* MnZn2In3Ga3Pd3 [R3c]: ML-DFT-r2SCAN lowest plasmon 12.8 eV
* Ca2MgCu3P4 [P-4m2]: ML-DFT-r2SCAN lowest plasmon 16.0 eV
* Ba2Au3InAl4 [P-4m2]: ML-DFT-r2SCAN lowest plasmon 11.2 eV
* V6C4P [Cmcm]: ML-DFT-r2SCAN lowest plasmon 21.5 eV
* LaY2HfN4 [P2/m]: ML-DFT-r2SCAN lowest plasmon 1.5 eV
* ordered Mg2RhGa0.5Al0.5 [P-6m2]: ML-DFT-r2SCAN lowest plasmon 14.1 eV
* Ca3Ag3Al8 [Immm]: ML-DFT-r2SCAN lowest plasmon 12.8 eV
* Mg2TiFe3Pd6C3 [C222]: ML-DFT-r2SCAN lowest plasmon 12.4 eV